junction between LaScO3 and SrSnO3, strained to LaInO3 (001) / an ML model of a dielectric-dependent hybrid + SOC (remark: this method failed a lab check) / ΔEv (first layer relative to the second layer) 0.5 eV
ReRu7Si4(001) surface (P4mm) / an ML model of the study of adsorption in HSE06+D4 (starting from r²SCAN's structures) / HSE06-D4 adsorption energy of CO -1.9 eV
Cu3Ba4F14 (P-1) / ML-r2SCAN meta-GGA (remark: without LO-TO splitting) / highest Γ-point phonon frequency 512 cm-1
Cd4MgS5 (I-4), interstitial H, in the growth that favours it most / ML-r²SCAN with HSE06 band edges (remark: further charges may be stable) / E_form (EF at midgap) 1.3 eV
C20H15BrO3S (P2_1) / ML-r2SCAN meta-GGA / average electron effective mass 8 mₑ
Ti0.52Te0.35Ta0.13Ox glass / ML-r2SCAN meta-GGA (remark: a learned potential made the glass) / static dielectric constant ε0 25
InSiS3 (R-3), temperature: 300 / ML-r²SCAN+D4 / κL (avg., isotopically pure, 300 K, r2SCAN-BTE) 5 W m⁻¹ K⁻¹
ordered Mg0.75Zn0.25Te (P-43m), lithium substitutional on magnesium (LiMg) / ML-r²SCAN with HSE06 band edges (remark: further charges may be stable) / ε(0/1−) − Ev 0.5 eV
CaTaSiO4N (C2/c) / ML-HSE06 hybrid DFT / estimated band gap Eg 3.9 eV
Au3Mg deposited on ZrO2 / ML-r2SCAN meta-GGA (remark: a learned potential made the glass; this method failed a lab check) / effective work function 4.1 eV
Al4CuNiSr2 (Amm2) / ML-r2SCAN meta-GGA / bare plasma frequency ωpl 4.2 eV
ordered MgBeTe1.9375Se0.0625(111) surface (Imm2) / ML-r2SCAN meta-GGA / surface energy σ 0.4 J/m^2
TaN (110)–1L-GaTe interface / ML-r²SCAN+rVV10 with HSE06 band edges (remark: this method failed a lab check) / φBn 0.7 eV
Ni3Fe5Lu3B15(010) surface (Cc) / ML-r2SCAN meta-GGA / surface energy σ 2.4 J/m^2
Si (001)–Ni4B3 interface, with B segregation / ML-r2SCAN meta-GGA / energy per unit interface area 0.8 J/m^2
AlCdAsTe(01-15) surface (R3m) / ML-r2SCAN meta-GGA / ionisation energy 5.4 eV
Ba3Mn2O6 (I4/mmm) / ML-HSE06 hybrid DFT / estimated band gap Eg 1.7 eV
Te0.47Y0.44Al0.09Ox glass / ML-r2SCAN meta-GGA (remark: a learned potential made the glass) / form. energy -2.5 eV atom⁻¹
Ag2SnGeS4 (Pmn21), P on Sn's site / ML-r²SCAN with HSE06 band edges (remark: further charges may be stable) / ε(0/1−) − Ev 1.3 eV
Si0.61Mg0.39Ox glass / ML-r²SCAN with HSE06's shift (remark: a learned potential made the glass; this method failed a lab check) / estimated band gap energy by the Tauc method 6.1 eV
N0.51Se0.49 glass (1.914 g/cc) / ML-r²SCAN+rVV10 (remark: a learned potential made the glass) / Young's modulus 26 GPa
silicon aluminum oxynitride glass (Si0.9Al0.1O0.549N0.934) / ML-r²SCAN+rVV10 (remark: a learned potential made the glass) / energy of formation from the elements -1.7 eV atom⁻¹
Tl (0001)–1L-ZrSe2 interface / ML-r²SCAN+rVV10 / unrelaxed work of separation W_sep 0.6 J/m^2
ordered Sr0.75Ca2.25Al4Pd3Pt (Cm) / ML-r2SCAN meta-GGA / K0 70 GPa
WZn8Cd16Ca7Se32 (P1) / ML-r²SCAN+rVV10 / K0 50 GPa
amorphous Fe66B17Si17 / ML-r2SCAN meta-GGA (remark: a learned potential made the glass) / energy of formation from the elements -0.1 eV atom⁻¹
HfCaO3(010) surface (Cm), from the bulk band edges / ML-HSE06 hybrid DFT / ionisation energy 6.3 eV
ordered W0.5Mo0.5O3 (Amm2), niobium substitutional on molybdenum (NbMo) / an ML model of the study of a defect (r²SCAN, against HSE06's band edges) (remark: further charges may be stable) / E_form (mid-gap Fermi level, growth conditions favoring the defect) 1.9 eV
Zr8In4As9P3 (P21/m) / ML-r2SCAN meta-GGA / G 48 GPa
SiSn2PPt4 (Cmcm) / ML-r2SCAN meta-GGA / estimated band gap Eg 0.0 eV
P4/mmm SrNb4O6 (001) deposited on Pm-3m ScF3 (100) / ML-r²SCAN+rVV10 (remark: this method failed a lab check) / work of separation (WoS) 0.9 J/m^2
ZnS (001)–Ta5B6 interface / ML-r2SCAN meta-GGA / energy per unit interface area 1.5 J/m^2